Estimates, from a fitted model

Each compound, then its ML-estimated melting point T_m [K]
TlRh 1313
AgBi(AsTe3)2 (P-31c) 727
KCdS3As 850
ErSeI (P3m1) 1615
Er2YbCl9 1037
Er2Mn17 1547
BaSrZrSnS6 1452
PdSe1.85Te0.15 932
Ga18H10S2 548
Nd26Ni8Sn9 1201
AgI2 (I4/mmm, tetragonal) 604
Ba3Li2I8 871
InW3 2306
CsGeNSe 915
Ga2Rh 1217
tellurium(IV) bromide 451
Cu1.6Ag0.2Se 1150
YMnTe 1741
PdI8Au2 531
SmScTe3 1638
BAl 1506
Lu26Ru8Au9 1540
La3CdInS7 1509
HoCr4Ga8 1334
TbAl3 1595
Rb3LaF6 1217
LiBiP2Se6 868
vanadium(V) chloride 319